Machine-learning estimates, not calculations

According to estimated r²SCAN+rVV10, cubic SrTl(100) on a cubic CdS(110) substrate (remark: this method failed a lab check: work of separation) has an interfacial work of separation of 1.17 J m-2.
At the estimated r²SCAN+rVV10 level, tetragonal Nb5Si3(110) on an A15 Nb3Te(110) substrate shows an interfacial work of separation of 4.61 J m-2.
At the estimated r²SCAN+rVV10 level, P4/nmm PaAs2(001) on Fd-3m MgCu2(100) shows an interfacial work of separation of 1.77 J m-2.
According to estimated r²SCAN+rVV10, rhombohedral KYS2(0001) on an orthorhombic CaH2(001) substrate has an interfacial work of separation of 0.25 J m-2.
According to estimated r²SCAN+rVV10, hexagonal Pt2B(10-10) on a cubic Mo3Ge(100) substrate has an interfacial work of separation of 4.27 J m-2.
According to estimated r²SCAN+rVV10, A15 Nb3Au(100) on a L12 VRh3(110) substrate has an interfacial work of separation of 5.26 J m-2.
According to estimated r²SCAN+rVV10, the CdF2(110)–Ta(110) interface (remark: this method failed a lab check: a work of adhesion's change between two substrates) has an interfacial work of separation of 2.68 J m-2.
According to estimated r²SCAN+rVV10, orthorhombic SrCaGe(100) on a rhombohedral ZnTiO3(0001) substrate has an interfacial work of separation of 2.07 J m-2.
According to estimated r²SCAN+rVV10, P4/mbm Nb3B2(100) on C2/c Cu6Sn5(001) has an interfacial work of separation of 3.63 J m-2.
At the estimated r²SCAN+rVV10 level, orthorhombic YGe(010) on an orthorhombic SrCaSi(001) substrate (remark: this method failed a lab check: work of separation) shows an interfacial work of separation of 1.23 J m-2.
At the estimated r²SCAN+rVV10 level, Cmcm CaTi2O4(021) on Fd-3m PrMg2(111) shows an interfacial work of separation of 2.57 J m-2.
At the estimated r²SCAN+rVV10 level, P4/mmm TiAlN2(001) [rock salt (100)] on P63/mmc Hf2S(0001) shows an interfacial work of separation of 3.25 J m-2.
At the estimated r²SCAN+rVV10 level, Fm-3m Pd(111) on Pm-3n Mo3Ga(100) shows an interfacial work of separation of 4.55 J m-2.
According to estimated r²SCAN+rVV10, Cmmm BiTi8O7(010) on Fm-3m LaSe(100) has an interfacial work of separation of 1.55 J m-2.
At the estimated r²SCAN+rVV10 level, R-3m Ba2PCl(10-14) on R-3m AgScO2(01-12) shows an interfacial work of separation of 0.89 J m-2.
According to estimated r²SCAN+rVV10, hexagonal NbSi2(10-10) on a tetragonal SnO2(110) substrate (remark: this method failed a lab check: work of separation) has an interfacial work of separation of 2.39 J m-2.
At the estimated r²SCAN+rVV10 level, P6/mmm LaCu2(10-11) on Pm-3m ScPt(110) shows an interfacial work of separation of 2.16 J m-2.
According to estimated r²SCAN+rVV10, Pm-3m TmAu(111) on Fm-3m Na2Se(111) (remark: this method failed a lab check: work of separation) has an interfacial work of separation of 1.07 J m-2.
At the estimated r²SCAN+rVV10 level, anti-PbCl2-type Cs2S(100) on a monoclinic Ag2ZnSiO4(010) substrate shows an interfacial work of separation of 0.51 J m-2.
At the estimated r²SCAN+rVV10 level, orthorhombic BaI2(101) on an orthorhombic Sr3GeO(100) substrate shows an interfacial work of separation of 0.76 J m-2.
According to estimated r²SCAN+rVV10, tetragonal Ti2N(210) on a fcc Rh(100) substrate has an interfacial work of separation of 5.3 J m-2.
According to estimated r²SCAN+rVV10, monoclinic Ni5Ge3(100) on a cubic SrTl(110) substrate has an interfacial work of separation of 2.23 J m-2.
According to estimated r²SCAN+rVV10, F-43m CdS(100) on Pm-3m Mg3NF3(100) has an interfacial work of separation of 0.89 J m-2.
According to estimated r²SCAN+rVV10, MAX-phase V2GaC(10-10) on a bcc V(100) substrate has an interfacial work of separation of 2.95 J m-2.
At the estimated r²SCAN+rVV10 level, the B-ended W2B(001)–Os(0001) interface (remark: this method has passed no lab check, and failed one on pairs that react) shows an interfacial work of separation of 4.92 J m-2.
At the estimated r²SCAN+rVV10 level, cubic YNiBi(110) on a cubic antiperovskite Ca3PN(110) substrate shows an interfacial work of separation of 1.31 J m-2.
At the estimated r²SCAN+rVV10 level, P4/mbm Nb3Si2(110) on Pm-3m HoRh(110) shows an interfacial work of separation of 3.65 J m-2.
According to estimated r²SCAN+rVV10, F-43m ZnS(110) on P-3m1 SnS2(0001) has an interfacial work of separation of 0.17 J m-2.
At the estimated r²SCAN+rVV10 level, Pm-3m FeNi3(111) on P63/mmc Ti2GaN(0001) shows an interfacial work of separation of 5.43 J m-2.
At the estimated r²SCAN+rVV10 level, orthorhombic BaAg2(011) on a cubic NaBr(110) substrate (remark: this method failed a lab check: work of separation) shows an interfacial work of separation of 0.62 J m-2.
According to estimated r²SCAN+rVV10, tetragonal NbP(001) on a tetragonal CuAl2(110) substrate has an interfacial work of separation of 3.74 J m-2.
At the estimated r²SCAN+rVV10 level, α-V3S(110) on a cubic Ba3SnO(111) substrate shows an interfacial work of separation of 1.7 J m-2.